amorphous Sc52Si24Te20S4 / ML-r2SCAN+rVV10 (remark: a learned potential made the glass) / Young's modulus 72 GPa
amorphous barium-germanium-tellurium (3 at.% Ba, 14 at.% Ge and 83 at.% Te) / ML-r2SCAN+rVV10 (remark: a learned potential made the glass) / Young's modulus 20 GPa
amorphous In-Ga-Sn-Al-O (cation ratio In:Ga:Sn:Al = 64:15:11:10) / ML-r2SCAN+rVV10 (remark: a learned potential made the glass) / Young's modulus 114 GPa
amorphous Ti-Nb-Bi-O (cation ratio Ti:Nb:Bi = 61:27:12) / ML-r2SCAN+rVV10 (remark: a learned potential made the glass) / Young's modulus 98 GPa
amorphous molybdenum-silicon-hydrogen (49 at.% Mo, 22 at.% Si and 29 at.% H, mass density 2.069 g cm⁻³) / ML-r2SCAN+rVV10 (remark: a learned potential made the glass) / Young's modulus 168 GPa
amorphous Ga-In-Sn-Zn-O (cation ratio Ga:In:Sn:Zn = 42:40:12:6) / ML-r2SCAN+rVV10 (remark: a learned potential made the glass) / Young's modulus 114 GPa
amorphous silver-germanium (29 at.% Ag and 71 at.% Ge) / ML-r2SCAN+rVV10 (remark: a learned potential made the glass) / Young's modulus 63 GPa
amorphous Ta76N16Si8 / ML-r2SCAN meta-GGA (remark: a learned potential made the glass; the modulus is about 15% above a fully relaxed glass's) / Young's modulus 198 GPa
amorphous indium-tellurium (7 at.% In and 93 at.% Te) / ML-r2SCAN+rVV10 (remark: a learned potential made the glass) / Young's modulus 20 GPa
amorphous hafnium-silver-germanium-sulfur (19 at.% Hf, 16 at.% Ag, 44 at.% Ge and 21 at.% S) / ML-r2SCAN+rVV10 (remark: a learned potential made the glass) / Young's modulus 71 GPa
amorphous ZTO (Sn:Zn = 91:9) / ML-r2SCAN+rVV10 (remark: a learned potential made the glass) / Young's modulus 126 GPa
amorphous Ge29.5B9.3O37.3N23.8 / ML-r2SCAN+rVV10 (remark: a learned potential made the glass) / Young's modulus 82 GPa
amorphous Hf-Y-Ta-La-O (cation ratio Hf:Y:Ta:La = 45:26:18:11) / ML-r2SCAN+rVV10 (remark: a learned potential made the glass) / Young's modulus 121 GPa
amorphous IGZO (In:Ga:Zn = 49:29:22) / ML-r2SCAN+rVV10 (remark: a learned potential made the glass) / Young's modulus 106 GPa
amorphous gallium-silicon-hydrogen (34 at.% Ga, 31 at.% Si and 35 at.% H, mass density 1.929 g cm⁻³) / ML-r2SCAN+rVV10 (remark: a learned potential made the glass) / Young's modulus 68 GPa
amorphous Co46Zr25P29 / ML-r2SCAN meta-GGA (remark: a learned potential made the glass; the modulus is about 15% above a fully relaxed glass's) / Young's modulus 167 GPa
amorphous Sn-La-Ge-O (cation ratio Sn:La:Ge = 47:34:19) / ML-r2SCAN+rVV10 (remark: a learned potential made the glass) / Young's modulus 94 GPa
amorphous La61Sr39 oxide / ML-r2SCAN+rVV10 (remark: a learned potential made the glass) / Young's modulus 62 GPa
amorphous In51Sn49 oxide / ML-r2SCAN+rVV10 (remark: a learned potential made the glass) / Young's modulus 118 GPa
amorphous Te74In16Ga10 oxide / ML-r2SCAN+rVV10 (remark: a learned potential made the glass) / Young's modulus 50 GPa
amorphous Si54Ca36Zr10 oxynitride with 15% N / ML-r2SCAN+rVV10 (remark: a learned potential made the glass) / Young's modulus 87 GPa
amorphous Al-Te-Ga-O (cation ratio Al:Te:Ga = 65:25:10) / ML-r2SCAN+rVV10 (remark: a learned potential made the glass) / Young's modulus 107 GPa
amorphous Zr25Hf10.8Ti2.7O30.8N30.8 / ML-r2SCAN+rVV10 (remark: a learned potential made the glass) / Young's modulus 155 GPa
amorphous iron-titanium-cobalt (44 at.% Fe, 30 at.% Ti and 26 at.% Co) / ML-r2SCAN meta-GGA (remark: a learned potential made the glass; the modulus is about 15% above a fully relaxed glass's) / Young's modulus 135 GPa